Surrogate-model predictions

orthorhombic Na<sub>2</sub>S<sub>5</sub> (001) covered by monoclinic ScTaO<sub>4</sub> (110) by ML-predicted r²SCAN+rVV10 → work of separation per unit area 0.6 J/m^2
cubic InP (111)B covered by fcc Ac (111) by ML-predicted r²SCAN+rVV10 (remark: this method failed a lab check: work of separation) → work of separation per unit area 2.4 J/m^2
P212121 KAs(001) on I4/mmm Na2HgO2(001) by ML-predicted r²SCAN+rVV10 → work of separation per unit area 0.4 J/m^2
CuPd (110)/monazite-structured LaPO<sub>4</sub> (010) stack by ML-predicted r²SCAN+rVV10 (remark: this method failed a lab check: a work of adhesion's change between two substrates) → interface separation energy 0.7 J/m^2
monoclinic Pt<sub>3</sub>Si (110) covered by cubic MgAu (111) by ML-predicted r²SCAN+rVV10 → work of separation per unit area 2.6 J/m^2
rock-salt LuN (100) covered by tetragonal Ba<sub>2</sub>OTe (001) by ML-predicted r²SCAN+rVV10 → work of separation per unit area 0.4 J/m^2
tetragonal ZnGeP<sub>2</sub> (110) covered by L12 ScRh<sub>3</sub> (100) by ML-predicted r²SCAN+rVV10 (remark: this method failed a lab check: work of separation) → work of separation per unit area 4 J/m^2
Ru (0001)/Al<sub>2</sub>O<sub>3</sub> (100) (β-gallia type) stack by ML-predicted r²SCAN+rVV10 (remark: this method failed a lab check: a work of adhesion's change between two substrates) → interface separation energy 0.8 J/m^2
tetragonal Cu<sub>2</sub>HgSiTe<sub>4</sub> (001) covered by orthorhombic CaBr<sub>2</sub> (010) by ML-predicted r²SCAN+rVV10 → work of separation per unit area 0.3 J/m^2
C15 NdPt<sub>2</sub> (110) covered by cubic Co<sub>2</sub>MnGa (110) by ML-predicted r²SCAN+rVV10 → work of separation per unit area 3.4 J/m^2
cubic Xe (100) covered by hexagonal TiSe (10-10) by ML-predicted r²SCAN+rVV10 (remark: this method failed a lab check: work of separation) → work of separation per unit area 0.1 J/m^2
orthorhombic Rb<sub>2</sub>P<sub>3</sub> (001) covered by rhombohedral Ni<sub>3</sub>C (01-12) by ML-predicted r²SCAN+rVV10 (remark: this method failed a lab check: work of separation) → work of separation per unit area 0.6 J/m^2
orthorhombic BiInO<sub>3</sub> (010) covered by cubic Fe (110) by ML-predicted r²SCAN+rVV10 (remark: this method failed a lab check: work of separation) → work of separation per unit area 2.6 J/m^2
cubic SrN<sub>2</sub>O<sub>6</sub> (110) covered by hexagonal Zr<sub>5</sub>Ge<sub>3</sub> (10-10) by ML-predicted r²SCAN+rVV10 (remark: this method failed a lab check: work of separation) → work of separation per unit area 4 J/m^2
Pn-3m Ag2O(110) on Fm-3m HgF2(110) by ML-predicted r²SCAN+rVV10 → work of separation per unit area 1.1 J/m^2
fcc Pd (110) covered by cubic Ca (110) by ML-predicted r²SCAN+rVV10 → work of separation per unit area 3.7 J/m^2
Ce (001)/β-YF3-structured YF<sub>3</sub> (010) stack by ML-predicted r²SCAN+rVV10 (remark: this method failed a lab check: a work of adhesion's change between two substrates) → interface separation energy 0.8 J/m^2
rhombohedral Y<sub>2</sub>C (0001) covered by δ-NbN (100) by ML-predicted r²SCAN+rVV10 → work of separation per unit area 2.4 J/m^2
tetragonal TiAlN<sub>2</sub> (001) [rock salt (100)] covered by β′-NbRu (111) by ML-predicted r²SCAN+rVV10 → work of separation per unit area 3.4 J/m^2
Pm-3m TmIn3(110) on I4/mmm TiH2(101) by ML-predicted r²SCAN+rVV10 → work of separation per unit area 1.6 J/m^2
cubic Ni<sub>3</sub>Ge (110) covered by cubic LaH<sub>2</sub> (110) by ML-predicted r²SCAN+rVV10 → work of separation per unit area 2.5 J/m^2
Cmcm ZrTe5(010) on I4/mmm La2O2Te(101) by ML-predicted r²SCAN+rVV10 (remark: this method failed a lab check: work of separation) → work of separation per unit area 0.4 J/m^2
cubic AlP (110) covered by A15 Nb<sub>3</sub>Te (100) by ML-predicted r²SCAN+rVV10 (remark: this method failed a lab check: work of separation) → work of separation per unit area 2.1 J/m^2
tetragonal PrOCl (001) covered by rhombohedral RbHoS<sub>2</sub> (0001) by ML-predicted r²SCAN+rVV10 → work of separation per unit area 0.2 J/m^2